Neural-network predictions for possibly hypothetical materials:

We ran an ML model of an optimally tuned hybrid with spin-orbit coupling on K2SiS4 [P-1, triclinic] and found that its estimated band gap is 4.9 eV.

We ran ML-DFT-HSE06 on TiPdO4 [P21212] and found that its estimated band gap is 2.1 eV.

When K2Ti2Cu2Si3Ge3 [P21/m, monoclinic] is calculated with ML-DFT-HSE06, the estimated band gap is 0.0 eV.

When Ni2PtS4 [Pm, monoclinic] is calculated with ML-DFT-HSE06, the estimated band gap is 0.0 eV.

We ran ML-DFT-HSE06 on K2Sr2Tb2PuNpSe8 [P42nm, tetragonal] (remark: 4f levels left out) and found that its estimated band gap is 1.4 eV.

When Al2Hf2O7 [Fd-3m, cubic] is calculated with ML-DFT-HSE06, the estimated band gap is 4.5 eV.

When Ge8H8Cl2O6 [P-3, trigonal] is calculated with ML-DFT-HSE06, the estimated band gap is 3.7 eV.

When CaLa2S2F4 [I4/mmm, tetragonal] is calculated with ML-DFT-HSE06, the estimated band gap is 2.7 eV.

We ran ML-DFT-HSE06 on C16H32CoS2O16P4 [P-1, triclinic] and found that its estimated band gap is 4.2 eV.

We ran ML-DFT-HSE06 on ScIrS2 [R-3m, rhombohedral] and found that its estimated band gap is 0.1 eV.

When Ni6HfO8 [Fm-3m, cubic] is calculated with ML-DD-r2SCANH with spin-orbit coupling, the estimated band gap is 5.0 eV.

We ran ML-DFT-HSE06 on Na2ScPuBr6 [R3] and found that its estimated band gap is 2.4 eV.